Every entry in this file is a machine-learned estimate of what the listed functional would return, not a calculated or measured result. Some random noise has been added.

Here the work of separation (relaxed, with the impurity staying on whichever surface gives the lower energy) for the interface between Pb(111) and B-terminated TaB2(0001) containing F at a coverage of 0.86 ML (remark: not checked against measurements) is given by ML-predicted r2SCAN meta-GGA as 0.6 J m⁻².
As for strontium at the titanium position adjacent to the chlorine interstitial in anatase TiO2, the association energy (positive = bound) for neutral pair from neutral constituents with ML-predicted HSE06 hybrid DFT comes out at 1.2 eV.
Density functional theory with ML-predicted HSE06 hybrid DFT puts the association energy (positive means attraction) for neutral pair from neutral constituents for Li on Si's site next to Ni on Si's site in diamond cubic Si (Fd-3m) at 1.4 eV.
The interfacial work of separation for the Nb(110)/baddeleyite-type HfO2(-111) stack with 3.4 atoms of N per square nanometre between the layers (remark: this method failed a lab check: a work of adhesion's change between two substrates), according to ML-predicted r²SCAN+rVV10, is about 2.0 J m⁻².
Next is a layer of Pd(111) on a substrate of ZnWO4(010) with Si at a coverage of 0.40 ML sandwiched between them (remark: this method failed a lab check: a work of adhesion's change between two substrates), where ML-predicted r²SCAN+rVV10 puts the interfacial work of separation at 0.7 J m⁻².
In the case of interstitial Nb next to interstitial Sc in wurtzite AlN (P63mc), the complex binding energy (neutral defects, energy cost of separating the pair) from ML-predicted HSE06 hybrid DFT is about 1.1 eV.
Note that the ML-predicted r2SCAN meta-GGA dopant segregation energy (best interface site relative to the semiconductor interior, negative if the interface is preferred) for Zn on the Si sublattice at the interface of Si(110) with an overlayer of Ta3Au (remark: an idealized interface) is -3.2 eV.
The interface segregation energy (lowest-energy interface site minus semiconductor bulk site) that ML-predicted r2SCAN meta-GGA assigns to a single S atom replacing Si in the interfacial region of Mo3Ga (relaxed from COD 4003990)/Si(110) (remark: an idealized interface) is about -2.8 eV.
In the case of the B_Ga-W_i associate in indium gallium zinc oxide (InGaZnO4) (#10, chemically ordered alloy), the pairing energy (positive if bound) for neutral defects from ML-predicted HSE06 hybrid DFT is about 2.2 eV.
If you need the best-site segregation energy for Hf at an interstitial site sitting between the Nb3Pt film and the Si(001) surface (remark: an idealized interface), ML-predicted r2SCAN meta-GGA gives -3.27 eV.
